Task: estimate the ML-DFT-r2SCAN result for the interface between TaRh₃ and CdSe(0001).
Answer: energy per unit interface area 1.08 J m-2

Q: What does ML-DFT-r2SCAN give for the interface between PtSb and Ga₂AsP(110)?
A: The energy per unit interface area is 0.60 J m-2.

Task: estimate the ML-DFT-r2SCAN result for the interface between Ca₂N and AlGaN₂(0001̄).
Answer: energy per unit interface area 0.97 J m-2

Q: What does ML-DFT-r2SCAN give for the interface between VP and SiGe(110)?
A: The energy per unit interface area is 1.60 J m-2.

Task: estimate the ML-DFT-r2SCAN result for the interface between Ir₂P and β-Ga₂O₃(2̄01).
Answer: energy per unit interface area 1.25 J m-2

Q: What does ML-DFT-r2SCAN give for AuGa2 on InAlP2(110)?
A: The energy per unit interface area is 0.63 J m-2.

Task: estimate the ML-DFT-r2SCAN result for the interface between HfSn and InGaAs₂(001).
Answer: energy per unit interface area 0.11 J m-2

Task: estimate the ML-DFT-r2SCAN result for the interface between VPd₂ and GaN(101̄0).
Answer: energy per unit interface area 1.41 J m-2

Q: What does ML-DFT-r2SCAN give for the interface between BeCu and F-terminated diamond(111)?
A: The energy per unit interface area is -4.29 J m-2.

Task: estimate the ML-DFT-r2SCAN result for LaTe on ZnO(10-10).
Answer: energy per unit interface area -1.88 J m-2

Task: estimate the ML-DFT-r2SCAN result for Yb3Si5 on GaAs(110).
Answer: energy per unit interface area 0.01 J m-2

Task: estimate the ML-DFT-r2SCAN result for the interface between FeB₄ and InGaP₂(110).
Answer: energy per unit interface area 1.66 J m-2

Task: estimate the ML-DFT-r2SCAN result for the interface between VNi₂Ga and AlN(0001̄).
Answer: energy per unit interface area 2.15 J m-2

Task: estimate the ML-DFT-r2SCAN result for Hf5Si3 on 6H-SiC(000-1).
Answer: energy per unit interface area 1.80 J m-2

Q: What does ML-DFT-r2SCAN give for the interface between Zr and α-Ga₂O₃(0001)?
A: The energy per unit interface area is -5.62 J m-2.

Task: estimate the ML-DFT-r2SCAN result for Zr5Si3 on BAs(110).
Answer: energy per unit interface area 0.56 J m-2